Estimated by a model fitted to DFT

| compound | method | remark | work of separation (WoS) [J/m^2] |
|---|---|---|---|
| Cmc21 Si2N2O(110) on Pna21 CdP2(010) | surrogate r2SCAN+rVV10 | - | 1.03 |
| cubic Na3OCl (100) on top of orthorhombic MgB4 (101) | surrogate r2SCAN+rVV10 | - | 2.09 |
| Pm-3m TbMg(100) on Pnma NiGe(001) | surrogate r2SCAN+rVV10 | - | 3.14 |
| orthorhombic ZrGe (110) on top of tetragonal Pd4Se (110) | surrogate r2SCAN+rVV10 | - | 3.57 |
| cubic CdTe (110) on top of tetragonal MgF2 (110) | surrogate r2SCAN+rVV10 | - | 0.54 |
| cubic Cu (100) on top of cubic YB12 (100) | surrogate r2SCAN+rVV10 | - | 3.04 |
| hexagonal Er (0001) on top of hexagonal AuSn (0001) | surrogate r2SCAN+rVV10 | - | 3.27 |
| tetragonal GeO2 (100) on top of tetragonal LaOBr (001) | surrogate r2SCAN+rVV10 | - | 0.22 |
| cubic ErMg (110) on top of orthorhombic ScAlN2 (100) [wurtzite (11-20)] | surrogate r2SCAN+rVV10 | this method failed a lab check: work of separation | 2.2 |
| cubic Ir2P (110) on top of trigonal Rb2PtC2 (10-10) | surrogate r2SCAN+rVV10 | this method failed a lab check: work of separation | 0.69 |
| tetragonal Nb3B2 (111) on top of cubic SmRh (100) | surrogate r2SCAN+rVV10 | - | 4.69 |
| orthorhombic Ru5Si3 (110) on top of cubic SrCl2 (110) | surrogate r2SCAN+rVV10 | this method failed a lab check: work of separation | 0.75 |